Machine-learning estimates, not calculations

With ML-estimated HSE06, we obtain for the Nb_Zr–Nᵢ center in monoclinic ZrO₂ a binding energy (positive if they attract) (Nb_Zr(+1) + N_i(-2) → Nb_Zr–N_i(-1)) of 0.85 eV.
Calculations on the Hf_Al–Se_N center in w-AlN with ML-predicted HSE06 yield a binding energy (positive if they attract) (between neutral defects) of 1.25 eV.
With ML-predicted HSE06, we obtain for the F_N–O_N center in BN [F-43m] a binding energy (positive if they attract) (F_N(+1) + O_N(+1) → F_N–O_N(+2)) of -0.57 eV.
With estimated HSE06, we obtain for the Ga_Cd–Oᵢ center in sphalerite-type CdTe a binding energy (positive if they attract) (Ga_Cd(+1) + O_i(0) → Ga_Cd–O_i(+1)) of 0.2 eV.
Calculations on the S_O–Y_Si center in low quartz (SiO₂) with estimated HSE06 yield a binding energy (positive if they attract) (S_O(0) + Y_Si(-1) → S_O–Y_Si(-1)) of 0.52 eV.
Calculations on Hf on Ga's site next to Re on Ga's site in wurtzite GaN [P63mc] with estimated HSE06 yield a binding energy (positive if they attract) (Hf_Ga(+1) + Re_Ga(+3) → Hf_Ga–Re_Ga(+4)) of -1.37 eV.
With ML-predicted HSE06, we obtain for the Ge_Y–Na_Y center in cubic Y₂O₃ [Ia-3] a binding energy (positive if they attract) (between neutral defects) of 4.1 eV.
With estimated HSE06, we obtain for the Ba_Hf–W_Hf center in ordered Hf₀.₅Zr₀.₅O₂ [Pc] (ordered alloy phase) a binding energy (positive if they attract) (Ba_Hf(0) + W_Hf(+2) → Ba_Hf–W_Hf(+2)) of 0.29 eV.
Calculations on the Ba_Mo–P_S center in 2H-MoS₂ [P6₃/mmc] with ML-HSE06 yield a binding energy (positive if they attract) (Ba_Mo(0) + P_S(-1) + h⁺ → Ba_Mo–P_S(0)) of 1.15 eV.
Calculations on Si on C's site next to interstitial vanadium (V, which isn't a vacancy) in C [Fd-3m] with ML-predicted HSE06 yield a binding energy (positive if they attract) (Si_C(0) + vanadium_i(-1) → Si_C–vanadium_i(-1)) of 1.14 eV.
With ML-estimated HSE06, we obtain for a substitutional vanadium impurity at the Ge site complexed with Cu at an interstitial site in zinc-blende Si₀.₅Ge₀.₅ (ordered alloy phase) a binding energy (positive if they attract) (vanadium_Ge(+1) + Cu_i(+1) → vanadium_Ge–Cu_i(+2)) of 0.12 eV.
Calculations on the V_O–Feᵢ center in cubic Sc₂O₃ with ML-predicted HSE06 yield a binding energy (positive if they attract) (v_O(+2) + Fe_i(+3) → v_O–Fe_i(+5)) of -1.37 eV.
With surrogate HSE06, we obtain for the P_O–Mnᵢ center in alpha-Al₂O₃ [R-3c] a binding energy (positive if they attract) (between neutral defects) of 3.26 eV.
Calculations on the Ge_C–Hᵢ center in 4H-SiC with ML-predicted HSE06 yield a binding energy (positive if they attract) (Fermi level at the valence band's top) of 0.09 eV.
Calculations on S on O's site next to interstitial Ni in monoclinic HfO2 [P21/c] with ML-HSE06 yield a binding energy (positive if they attract) (Fermi level at mid-gap) of 0.52 eV.
Calculations on the V_Si–Liᵢ center in β-Si₃N₄ [P6₃/m] with ML-estimated HSE06 yield a binding energy (positive if they attract) (v_Si(-4) + Li_i(+1) → v_Si–Li_i(-3)) of 5.13 eV.
Calculations on O at an interstitial site complexed with vanadium at an interstitial site in zinc-blende GaAs with surrogate HSE06 yield a binding energy (positive if they attract) (Fermi level at the valence band's top) of 0.38 eV.
Calculations on La on Zr's site next to a vacancy of O in ZrSiO4 [I41/amd] with ML-estimated HSE06 yield a binding energy (positive if they attract) (La_Zr(-1) + v_O(0) → La_Zr–v_O(-1)) of 0.41 eV.
Calculations on the V_Si–Cᵢ center in Si-I with surrogate HSE06 yield a binding energy (positive if they attract) (v_Si(0) + C_i(0) → v_Si–C_i(0)) of 3.23 eV.
Calculations on the Zn_Ga–Oᵢ center in monoclinic Ga₂O₃ with ML-estimated HSE06 yield a binding energy (positive if they attract) (Zn_Ga(-1) + O_i(0) → Zn_Ga–O_i(-1)) of 0.18 eV.
Calculations on the Nb_Ga–V_Zn center in InGaZnO₄ [P2/m] (ordered alloy phase) with ML-HSE06 yield a binding energy (positive if they attract) (Nb_Ga(+2) + v_Zn(-1) → Nb_Ga–v_Zn(+1)) of 1.28 eV.
Calculations on the N_O–Kᵢ center in wurtzite ZnO with ML-predicted HSE06 yield a binding energy (positive if they attract) (Fermi level at the conduction band's bottom) of 0.68 eV.
With ML-predicted HSE06, we obtain for the Be_Sn–Mn_Sn center in tetragonal rutile SnO₂ a binding energy (positive if they attract) (Fermi level at mid-gap) of 1.02 eV.
With ML-estimated HSE06, we obtain for the Beᵢ–Feᵢ center in Si₂N₂O [Cmc2₁] a binding energy (positive if they attract) (Be_i(+2) + Fe_i(+1) → Be_i–Fe_i(+3)) of -1.27 eV.